| Crystal | Symmetry | Theory | Predicted energy band gap [eV] |
|---|---|---|---|
| CaS2Y | P4/mmm, no. 123 | ML-DFT-r2SCAN | 0.0 |
| CoPt2Rh | P4/mmm, no. 123 | ML-DFT-r2SCAN | 0.0 |
| Bi12RuO20 | I4/m | ML-DFT-r2SCAN | 0.8 |
| MgZr2Al9Fe2Rh6 | Pmm2 | ML-DFT-r2SCAN | 0.0 |